Surrogate-model predictions

Compound, Symmetry, System, Method, Remark, Result
diamond cubic silicon, -, vanadium interstitial defect neighboring a Mn interstitial defect, ML-estimated HSE06, -, "pair binding energy (Mnᵢ⁰ + vanadiumᵢ⁺ -> (Mnᵢ-vanadiumᵢ)⁺, isolated defects minus complex) 1.11 eV"
wurtzite GaN, -, nearest-neighbour configuration of a single Y atom replacing Ga and the Li-on-Ga substitution, estimated HSE06, -, fixed-charge binding energy for Li_Ga(-2) + Y_Ga(0) → Li_Ga–Y_Ga(-2) 0.16 eV
HfZrO4, -, "+1 state of the N interstitial, ordered ferroelectric", surrogate r2SCAN, -, diffusion barrier 1.17 eV
SiC, F-43m, "Re migration by the vacancy mechanism, 3C, on Si's site, paired with a vacancy of Si, charge +2", ML-estimated HSE06, -, diffusion barrier 5.07 eV
wurtzite BeO, P63mc, substitutional Hf on the Be sublattice next to a Fe atom at an interstitial site, estimated HSE06, shallow levels aren't counted, position of the +2/+1 level above the VBM 6.14 eV
monoclinic HfO2, P21/c, complex of Sr at a Hf site and interstitial Fe, ML-HSE06, -, complex binding energy for total charge +3 0.91 eV
ZnTe, F-43m, "Mo(i) carrying total charge 0, zinc-blende", ML-estimated r2SCAN, -, hopping barrier for long-range diffusion 0.9 eV
α-Al2O3, R-3c, Lu_Al substitution paired with Ti at an Al site, ML-estimated HSE06, -, charge-conserving binding energy for Lu_Al(0) + Ti_Al(0) → Lu_Al–Ti_Al(0) 0.1 eV
"zircon, ZrSiO4", -, W-on-Si substitution directly beside one I atom in place of a host O atom, ML-predicted HSE06, -, complex binding energy for total charge -2 1.21 eV
antiferrodistortive SrTiO3, -, empty Sr lattice site and Y at a site normally held by Ti on neighbouring sites, ML-HSE06, -, "binding energy, neutral complex from neutral partners 0.49 eV"
HfSiO4, -, "W(i) with charge +1, zircon-type", ML-predicted r2SCAN, -, migration barrier 1.06 eV
alpha-quartz SiO2, P3221, "complex of interstitial Fe and an extra, interstitial H atom", estimated HSE06, shallow levels aren't counted, E(+3/+2) − E_VBM 0.65 eV
fluorite CaF2, -, Ta in place of one Ca atom beside a Ba atom occupying a Ca site, estimated HSE06, shallow levels aren't counted, ε(+2/+1) − E_V 5.04 eV
w-AlN, -, B-on-Al substitution directly beside an interstitial Be atom, ML-HSE06, shallow levels aren't counted, thermodynamic +2/0 level above the valence band 3.8 eV
MgO, Fm-3m, interstitial Li next to interstitial Mn, ML-estimated HSE06, shallow levels aren't counted, location of ε(+2/+1) above the valence band edge 4.17 eV
quartz-type GeO2, -, Sn_Ge-Zn_Ge complex, surrogate HSE06, -, binding energy (positive if they attract) (Sn_Ge(0) + Zn_Ge(-1) → Sn_Ge–Zn_Ge(-1)) 0.26 eV